Estimated by a model fitted to DFT

Compound & Functional & Remark & Result \\
\hline
PdCoO2 (0001) on a HfO2 (011) (Pbca) substrate & ML-estimated r2SCAN+rVV10 & this method failed a lab check: work of separation & separation work 2.3 J m-2 \\
InTe (111) on a TiW (100) [bcc (100)] substrate & ML-estimated r2SCAN+rVV10 & - & separation work 2.54 J m-2 \\
MoSi2 (101) on a RbLuSe2 (10-14) substrate & ML-estimated r2SCAN+rVV10 & this method failed a lab check: work of separation & separation work 0.76 J m-2 \\
Pd20Te7 (01-12) on an Ir (100) substrate & ML-estimated r2SCAN+rVV10 & - & separation work 3.51 J m-2 \\
FeAl3Si2 (100) on a TaNi2 (001) substrate & ML-estimated r2SCAN+rVV10 & - & separation work 3.94 J m-2 \\
Ni3B (010) on an AlSb (111)B substrate & ML-estimated r2SCAN+rVV10 & this method failed a lab check: work of separation & separation work 2.83 J m-2 \\
V (100) on a Ti4O5 (001) substrate & ML-estimated r2SCAN+rVV10 & - & separation work 2.8 J m-2 \\
CaAg (111) on a Pt (111) substrate & ML-estimated r2SCAN+rVV10 & - & separation work 3.34 J m-2 \\
Ni3Si (100) on a Cs2SnCl6 (100) substrate & ML-estimated r2SCAN+rVV10 & this method failed a lab check: work of separation & separation work 0.44 J m-2 \\
TaTe4 (100) on a HfN (100) substrate & ML-estimated r2SCAN+rVV10 & - & separation work 1.16 J m-2 \\
RbI (100) on an Ag2O3 (010) substrate & ML-estimated r2SCAN+rVV10 & - & separation work 0.72 J m-2 \\
Cu2GeSe3 (010) on an YPtSb (110) substrate & ML-estimated r2SCAN+rVV10 & - & separation work 1.49 J m-2 \\
R3m NiS(11-20) on P4mm BaTiO3(110) & ML-estimated r2SCAN+rVV10 & this method failed a lab check: work of separation & separation work 1.02 J m-2 \\
MnGa (001) on a Na3OCl (100) substrate & ML-estimated r2SCAN+rVV10 & this method failed a lab check: work of separation & separation work 1.7 J m-2 \\
CuBS2 (101) on a K2S (110) substrate & ML-estimated r2SCAN+rVV10 & - & separation work 0.86 J m-2 \\
film of Na (110) on LaScO3 (001) & ML-estimated r2SCAN+rVV10 & this method failed a lab check: a work of adhesion's change between two substrates & ideal work of separation (W_sep) 0.62 J m-2 \\